# Approximate values from a learned model

| crystal | method | remark | W_sep [J/m^2] |
|---|---|---|---|
| Fm-3m TiC(100) on F-43m InSb(110) | ML-r2SCAN+rVV10 | this method failed a lab check | 0.75 |
| NdSF(001)/ZrS3(001) stack | ML-r2SCAN+rVV10 | this method failed a lab check | 0.31 |
| PbBrF(001)/SnO(001) stack | ML-r2SCAN+rVV10 | this method failed a lab check | 0.26 |
| Y2MoO6(110)/TlErS2(0001) stack | ML-r2SCAN+rVV10 | this method failed a lab check | 0.34 |
| TiTe2(0001)/WO3(001) stack | ML-r2SCAN+rVV10 | this method failed a lab check | 0.26 |
| TiO2(112) [I41/amd]/Cu2O(110) stack | ML-r2SCAN+rVV10 | this method failed a lab check | 0.93 |
| Pnma ZrPtGe(100) on P-3m1 La2O2S(01-11) | ML-r2SCAN+rVV10 | this method failed a lab check | 1.77 |
| As2Te3(001)/PbTi3O7(001) stack | ML-r2SCAN+rVV10 | this method failed a lab check | 0.38 |
| CuGaSe2(101)/Na2PtO2(011) stack | ML-r2SCAN+rVV10 | this method failed a lab check | 0.52 |
| Na(100)/LaP(100) stack | ML-r2SCAN+rVV10 | this method failed a lab check | 0.60 |
| Sn(100)/CdCl2(0001) stack | ML-r2SCAN+rVV10 | this method failed a lab check | 0.24 |
| Pnma AlO2H(100) on Pm-3m Ca3SnO(110) | ML-r2SCAN+rVV10 | this method failed a lab check | 0.69 |
| ZnSnP2(100)/BAs(110) stack | ML-r2SCAN+rVV10 | this method failed a lab check | 1.21 |
| NbBO4(110)/Si(100) stack, lattice match 2 | ML-r2SCAN+rVV10 | this method failed a lab check | 1.42 |
| Re(0001)/Sr3P4(010) stack | ML-r2SCAN+rVV10 | this method failed a lab check | 2.15 |
| Fd-3m LaMg2(100) on P42/mnm SnO2(110) | ML-r2SCAN+rVV10 | this method failed a lab check | 3.31 |
| I4/mmm NbGa3(001) on P4/nmm BaHfN2(001) | ML-r2SCAN+rVV10 | this method failed a lab check | 1.13 |
| ZnTe(100)/AlAs(110) stack | ML-r2SCAN+rVV10 | this method failed a lab check | 0.58 |
| Al(100)/Zr2Ni(101) stack | ML-r2SCAN+rVV10 | this method failed a lab check | 3.52 |
| R-3 CaPtF6(01-12) on I4/m Hf5Te4(110) | ML-r2SCAN+rVV10 | this method failed a lab check | 2.24 |
| Hf2Te(100)/Te(10-10) stack | ML-r2SCAN+rVV10 | this method failed a lab check | 1.62 |
| hexagonal C(0001)/BeO(0001)A stack, lattice match 2 | ML-r2SCAN+rVV10 | this method failed a lab check | 0.36 |
| LaS(100)/Cu2ZnGeSe4(103) stack | ML-r2SCAN+rVV10 | this method failed a lab check | 1.54 |
| YInO3(10-10)/TaIr3(110) stack | ML-r2SCAN+rVV10 | this method failed a lab check | 2.93 |
| HoMg(100)/HfS2(0001) stack | ML-r2SCAN+rVV10 | this method failed a lab check | 2.25 |
| cubic GeTe(110)/GaP(111)A stack, lattice match 2 | ML-r2SCAN+rVV10 | this method failed a lab check | 1.03 |
| Li3TaO4(001)/GaAs(100) stack | ML-r2SCAN+rVV10 | this method failed a lab check | 0.79 |
| Cu2ZnSiS4(010)/TlAsS2(001) stack | ML-r2SCAN+rVV10 | this method failed a lab check | 0.40 |
| Ti6O(0001)/Co2AlSi2(11-20) stack | ML-r2SCAN+rVV10 | this method failed a lab check | 4.43 |
| Fm-3m TbAs(100) on R-3m KNdTe2(10-11), fit 2 | ML-r2SCAN+rVV10 | this method failed a lab check | 0.42 |
| R-3m Sb(0001) on F-43m HfPdSn(100) | ML-r2SCAN+rVV10 | this method failed a lab check | 1.36 |
| Li(110)/TiH2(101) stack | ML-r2SCAN+rVV10 | this method failed a lab check | 1.44 |